A fitted model's guesses for known or invented materials (not simulated directly):

We ran ML-HSE06 + SOC on the interface of GaAs₀.₅₆₂₅P₀.₄₃₇₅ with Al₀.₃₁₂₅Ga₀.₆₈₇₅P, strained to In₀.₅Al₀.₅P (001) and found that its estimated band gap of GaAs₀.₅₆₂₅P₀.₄₃₇₅ is 1.62 eV.

We ran ML-r²SCAN+U on Fe₆Cr₄Sb₄O₂₉ (space group Cmmm) and found that its spacing between the uppermost valence band and the next one of like spin is 0.029 eV.